ML estimates for possibly hypothetical materials (not calculations)

According to ML-r²SCAN+rVV10, hexagonal Ba2CuZn (P63/mmc) has a Debye velocity of 1.143 km/s. At the ML-DFT (r2SCAN) level, orthorhombic V3Cu24Ge11 (I212121) shows a Debye velocity of 2.89 km/s. At the ML-DFT (r2SCAN) level, monoclinic Mn2Pd3Pt2 (C2/m) shows a Debye velocity of 2.47 km/s. According to ML-DFT (r2SCAN), monoclinic Zr3O7 (P21/c) has a Debye velocity of 3.97 km/s. At the ML-DFT (r2SCAN) level, orthorhombic La2Mg8BiPd3 (Pmm2) shows a Debye velocity of 2.29 km/s. At the ML-r²SCAN+U level, MnTiP4O12 (C2) shows a Debye velocity of 4.10 km/s. According to ML-DFT (r2SCAN), Ni2PtSe4 (Imma) has a Debye velocity of 2.41 km/s. At the ML-DFT (r2SCAN) level, tetragonal Au2MoO6 (P42/mnm) shows a Debye velocity of 2.50 km/s.